Surrogate-model predictions

With surrogate HSE06, we obtain for H at an interstitial site paired with B on the Hf site in monoclinic HfO₂ (space group P2₁/c, #14) a pairing energy (energy cost of separating the pair) for Fermi level at the host's own trapped hole's level of 0.65 eV.